Q: What does ML-r²SCAN give for the (120) surface of RaTiO3 (Pbcm)?
A: The VBM depth below vacuum is 5.90 eV.

Task: estimate the ML-r2SCAN+rVV10 result for the (010) surface of RbGa3Te4 (Pbam).
Answer: VBM depth below vacuum 3.61 eV

Q: What does ML-r²SCAN give for a (101)-oriented surface of Ba2Hg(AlO3)2 (Pnnm)?
A: The VBM depth below vacuum is 4.53 eV.

Q: What does ML-r²SCAN give for a (10-1)-oriented surface of Cs4ThO4 (C2/m)?
A: The VBM depth below vacuum is 2.04 eV.

Q: What does ML-r2SCAN+rVV10 give for a (001)-oriented surface of Sn2O(CO3) (P2_12_12_1)?
A: The VBM depth below vacuum is 5.77 eV.

Q: What does ML-r2SCAN+rVV10 give for a (11-20)-oriented surface of NaCuMnTe2 (P3m1)?
A: The VBM depth below vacuum is 4.54 eV.

Task: estimate the ML-r2SCAN+rVV10 result for a (112)-oriented surface of Mg3CaS4 (Cmmm).
Answer: VBM depth below vacuum 5.47 eV

Task: estimate the ML-r²SCAN result for the (010) surface of Ag2FeGeSe4 (Pmn21).
Answer: VBM depth below vacuum 5.04 eV

Q: What does ML-r2SCAN+rVV10 give for a (201)-oriented surface of barium metavanadate (C2/m)?
A: The VBM depth below vacuum is 7.58 eV.

Q: What does ML-r²SCAN give for a (112)-oriented surface of Cd2TiPtO6 (P2_1/c)?
A: The VBM depth below vacuum is 6.11 eV.

Q: What does ML-r2SCAN+rVV10 give for the (10-10) surface of NaPbN (P63mc)?
A: The VBM depth below vacuum is 3.23 eV.

Task: estimate the ML-r²SCAN result for a (100)-oriented surface of Lu2Zn6Th2O6S7 (P-4m2).
Answer: VBM depth below vacuum 5.29 eV

Q: What does ML-r2SCAN+rVV10 give for the (0001) surface of CsNbWN4 (P-3)?
A: The VBM depth below vacuum is 4.18 eV.

Q: What does ML-r2SCAN+rVV10 give for a (121)-oriented surface of AsP3F20 (I4/m)?
A: The VBM depth below vacuum is 10.25 eV.

Task: estimate the ML-r2SCAN+rVV10 result for the (100) surface of BiGa3S6 (P21/m).
Answer: VBM depth below vacuum 6.18 eV

Task: estimate the ML-r²SCAN result for a (110)-oriented surface of K2RuTaO6 (Cmmm).
Answer: VBM depth below vacuum 4.64 eV

Q: What does ML-r²SCAN give for a (110)-oriented surface of Cs3Ca2Cl7 (I4/mmm)?
A: The VBM depth below vacuum is 6.93 eV.

Task: estimate the ML-r²SCAN result for a (31-1)-oriented surface of LaTa3O9 (C2/m).
Answer: VBM depth below vacuum 6.59 eV

Task: estimate the ML-r²SCAN result for a (100)-oriented surface of K2Sr2(SO4)3 (P2_13).
Answer: VBM depth below vacuum 6.19 eV

Q: What does ML-r²SCAN give for a (111)-oriented surface of ZrSi2O6 (C2/c)?
A: The VBM depth below vacuum is 7.49 eV.

Task: estimate the ML-r²SCAN result for a (001)-oriented surface of V2SiO6 (C2).
Answer: VBM depth below vacuum 6.06 eV

Q: What does ML-r²SCAN give for a (110)-oriented surface of Ga2SSe2 (I4_1md)?
A: The VBM depth below vacuum is 6.01 eV.

Task: estimate the ML-r²SCAN result for a (100)-oriented surface of Ba(O2)3 (C2/c).
Answer: VBM depth below vacuum 5.31 eV

Task: estimate the ML-r²SCAN result for a (10-10)-oriented surface of La2Ge3S9 (P6_3/m).
Answer: VBM depth below vacuum 6.19 eV

Task: estimate the ML-r²SCAN result for a (112)-oriented surface of SrBeCl4 (Pnma).
Answer: VBM depth below vacuum 7.79 eV

Q: What does ML-r2SCAN+rVV10 give for a (10-14)-oriented surface of KNdS2 (R-3m) (remark: 4f levels left out)?
A: The VBM depth below vacuum is 4.99 eV.

Task: estimate the ML-r²SCAN result for a (20-1)-oriented surface of CaPr3H2Br9 (C2) (remark: 4f levels left out).
Answer: VBM depth below vacuum 7.08 eV

Q: What does ML-r2SCAN+rVV10 give for a (201)-oriented surface of Ag2CdGeS2O2 (C2)?
A: The VBM depth below vacuum is 5.90 eV.

Task: estimate the ML-r2SCAN+rVV10 result for a (010)-oriented surface of Pt2Ta2O7 (Cmc2_1).
Answer: VBM depth below vacuum 5.95 eV

Q: What does ML-r²SCAN give for a (10-10)-oriented surface of CaCdPF (P6_3mc)?
A: The VBM depth below vacuum is 4.07 eV.

Task: estimate the ML-r²SCAN result for a (01-12)-oriented surface of Ca2CdS3 (P-3m1).
Answer: VBM depth below vacuum 5.21 eV

Task: estimate the ML-r2SCAN+rVV10 result for a (112)-oriented surface of orthorhombic cesium strontium chloride (Pnma).
Answer: VBM depth below vacuum 6.78 eV